Calculated results with some random noise added

{"compound": "monoclinic ZrO2", "space_group": "P21/c", "system": "C on O's site next to Hf on Zr's site", "method": "approximate HSE06", "reaction energy gain for C_O(+3) + Hf_Zr(0) → C_O–Hf_Zr(+3) [eV]": -0.01}
{"compound": "rock-salt MgO", "system": "Na on the Mg sublattice and Li substituting for Mg side by side", "method": "approximate HSE06", "binding energy for all-neutral constituents [eV]": 0.68}
{"compound": "InGaZnO4", "space_group": "P2/m", "system": "Al at a Zn site next to an O interstitial, an ordered alloy", "method": "approximate HSE06", "binding energy (positive if they attract) (Al_Zn(+1) + O_i(-2) → Al_Zn–O_i(-1)) [eV]": 1.62}
{"compound": "α-quartz SiO2", "space_group": "P3221", "system": "interstitial Li atom adjacent to the C_Si substitutional defect", "method": "approximate HSE06", "remark": "C_Si–Li_i can rearrange into a lower defect", "binding energy evaluated at mid-gap [eV]": -0.02}
{"compound": "wurtzite GaN", "space_group": "P63mc", "system": "first-neighbour pair formed by the As-on-N substitution and the B_Ga substitutional defect", "method": "approximate HSE06", "neutral-state association energy [eV]": 0.88}
{"compound": "zinc-blende GaP", "system": "complex of magnesium in place of one gallium atom and a missing gallium atom", "method": "approximate HSE06", "remark": "Mg_Ga–v_Ga(0) can rearrange into a lower defect; Mg_Ga–v_Ga can rearrange into a lower defect; v_Ga can rearrange into a lower defect", "equilibrium binding energy at the valence band's top [eV]": 0.44}
{"compound": "monoclinic HfO2", "space_group": "P21/c", "system": "one Ta atom in place of a host Hf atom paired with Y substituting for Hf at nearest-neighbour distance", "method": "approximate HSE06", "binding energy for Ta_Hf(+1) + Y_Hf(-1) → Ta_Hf–Y_Hf(0) [eV]": -0.32}
{"compound": "wurtzite AlN", "system": "Hf on Al's site next to Li on Al's site", "method": "approximate HSE06", "binding energy of the complex formed via Hf_Al(+1) + Li_Al(-2) → Hf_Al–Li_Al(-1) [eV]": 1.36}